At the ML-DFT (r2SCAN) level, Al8Cr10In2Ag9Pt9 [I4/m] shows a solar absorptance of an opaque sample of 40.9 %.
At the ML-DFT (r2SCAN) level, the nickel tin phosphide Ni₈Sn₂P [Immm] shows a solar absorptance of an opaque sample of 39.2 %.
According to ML-DFT (r2SCAN), the gold aluminum telluride AuAlTe [C2/m] has a solar absorptance of an opaque sample of 57.2 %.
According to ML-DFT (r2SCAN), the Rh-In-Sn compound Rh₂In₂Sn [P3̄m1] has a solar absorptance of an opaque sample of 45.4 %.
According to ML-DFT (r2SCAN), Ca₆CrCu₉Pd₅Pt₃ [P3m1] has a solar absorptance of an opaque sample of 38.7 %.
At the ML-DFT (r2SCAN) level, UMo5 [C2/m] shows a solar absorptance of an opaque sample of 33.3 %.
At the ML-DFT (r2SCAN) level, Ba₄InCu₃Sn₆Rh₆ [P3m1] shows a solar absorptance of an opaque sample of 43.0 %.
At the ML-DFT (r2SCAN) level, the La-Ni-In compound La₃Ni₂In₇ [Cmmm] shows a solar absorptance of an opaque sample of 41.6 %.
At the ML-DFT (r2SCAN) level, La2CuGa3 [Pmm2] shows a solar absorptance of an opaque sample of 46.8 %.
According to ML-DFT (r2SCAN), Mn₇VCoIr₁₄Pt₁₃ [Amm2] has a solar absorptance of an opaque sample of 30.6 %.
According to ML-r2SCAN+rVV10, the zinc indium germanide ZnIn₂Ge₂ [P2₁/m] has a solar absorptance of an opaque sample of 33.6 %.
According to ML-DFT (r2SCAN), the niobium manganese silicide Nb₃₆MnSi₂₃ [Pmm2] has a solar absorptance of an opaque sample of 41.4 %.